Machine-learning estimates for real and hypothetical materials (not calculations)

Q: What does ML-r2SCAN+SOC give for ordered TlIn₀.₅Ga₀.₅F₃ (R3̄)?
A: The conduction spin splitting is 0 meV.

Q: What does ML-r2SCAN+SOC give for Ba12Al14O33 (I-4)?
A: The conduction spin splitting is 0 meV.

Task: estimate the ML-r2SCAN+SOC result for Zn2(SbO4)(OH) (Pnnm).
Answer: conduction spin splitting 0 meV

Q: What does ML-r2SCAN+SOC give for CsBe2F5 (C2)?
A: The conduction spin splitting is 0 meV.

Task: estimate the ML-r2SCAN+SOC result for Bi2 Mo1 O6 (Pbca).
Answer: conduction spin splitting 0 meV

Q: What does ML-r2SCAN+SOC give for NaMg2InF8 (Cmmm)?
A: The conduction spin splitting is 0 meV.

Q: What does ML-r2SCAN+SOC give for As1 Be2 P1 Sr1 (I4mm)?
A: The conduction spin splitting is 0 meV.

Task: estimate the ML-r2SCAN+SOC result for KMg3Pd(AsO4)3 (C2/c).
Answer: conduction spin splitting 0 meV

Task: estimate the ML-r2SCAN+SOC result for La3 O14 Y5 Zr1 (P321).
Answer: conduction spin splitting 0 meV

Q: What does ML-r2SCAN+SOC give for Ag1 Ge1 O3 Sc1 (P2₁2₁2₁)?
A: The conduction spin splitting is 0 meV.

Q: What does ML-r2SCAN+SOC give for Bi1 Cl6 K1 Li2 (R3̄)?
A: The conduction spin splitting is 0 meV.

Task: estimate the ML-r2SCAN+SOC result for Hf1 O21 Si6 Sr7 (P1̄).
Answer: conduction spin splitting 0 meV